Estimates, from a fitted model

# ML-estimated Debye temperature [K]; ML-estimated Young's modulus [GPa]; ML-estimated bulk modulus [gigapascals]; ML-estimated total thermal conductivity [W m⁻¹ K⁻¹]
AlBiTe, 154, 35, 25.0, 2.45
Mo5P1.9B1.1, 497, 350, 277, 18.3
Zr0.03Ta0.97, 258, 180, 197, 43.5
LaFePWO4, 364, 160, 119, 2.96
Mg3Yb8FeSi6, 271, 100, 65, 1.27
RbCuHfTe3, 153, 40, 28.7, 0.72
GeO7, 273, 29, 13.8, 3.59
Al2Nd4O9, 439, 160, 126, 3.51
SmMg2Sn [Fm-3m, cubic], 294, 80, 51, 21.4
Sr3Rh2, 178, 40, 39.6, 17.0
PbS2O [P-6m2], 179, 40, 33.8, 1.32
I2Ir4O13, 340, 170, 179, 12.1
NbFeP, 556, 350, 226, 11.5
IrC4ClO4, 190, 19, 12.6, 3.64
La2.85Ce0.15Ni2B2N2.9, 325, 160, 137, 13.3
Re7Ti2.96Nb0.04, 307, 270, 295, 14.9
Sr2CuTe0.22W0.78O6, 370, 150, 137, 2.32
Nb2.98V0.02Zn3N, 417, 260, 187, 8.0
ZrMn4O4, 429, 150, 125, 3.81
LaBe12.85Co0.15, 875, 250, 110, 36.1
SrO2Au2, 188, 60, 78, 1.54
Tm5Cd2Si4, 320, 150, 86, 11.4
AsTePt, 250, 130, 120, 13.2
Ce3Mg3P4, 312, 100, 66, 2.14